Estimates for ideal, clean interfaces

1. rock-salt KF(100)/cubic CoAl₂O₄(100) junction: estimated r²SCAN+rVV10 separation work 0.8 J/m^2
2. cubic FeRh(110)/tetragonal MgF₂(110) junction: estimated r²SCAN+rVV10 (remark: this method failed a lab check: work of separation) separation work 0.7 J/m^2
3. P6/mmm ScB2(11-20) on Fd-3m LaRh2(100): estimated r²SCAN+rVV10 separation work 4 J/m^2
4. hexagonal Sm(0001)/hexagonal Re(101̄1) junction: estimated r²SCAN+rVV10 separation work 3.7 J/m^2